ML estimates for materials that may not exist

At the ML-r2SCAN+rVV10 with HSE06 band edges level, monolayer SnSe on Ta(110) (remark: this method failed a lab check) shows an electron barrier height of 0.8 eV. At the ML-r2SCAN level, BaSiBi (P63/mmc) shows an electron-phonon resistivity at 300 K of 75 μΩ cm. According to ML-r2SCAN, the (100) surface of SrO (P42/mnm) has an ionization potential of 3.5 eV. According to ML-r2SCAN+U, MgCoInO4 (P21/m) has an E_form of -1.9 eV/atom. At the ML-r2SCAN level, Si7C4N2 (P-1) shows a predicted energy band gap of 0.7 eV. According to ML-HSE06 with spin–orbit coupling, the interface of CdSe with HgZnSe (37.5% Hg) grown on InP(001) (remark: this method failed a lab check) has a conduction-band edge of Hg0.375Zn0.625Se above that of CdSe of -0.1 eV. According to an ML model of the study of adsorption in HSE06+D4 (starting from r2SCAN's structures), the (100) surface of Y6DySe8 (Fm-3m) has an OH adsorption energy (HSE06+D4) of -1.7 eV. At the ML-HSE06 with spin–orbit coupling level, the interface of ZnS0.0625Se0.875Te0.0625 with Zn0.875Mg0.125S0.375Se0.5Te0.125 grown on MgS(001) (remark: this method failed a lab check) shows a conduction-band edge of Zn0.875Mg0.125S0.375Se0.5Te0.125 above that of ZnS0.0625Se0.875Te0.0625 of 0.0 eV.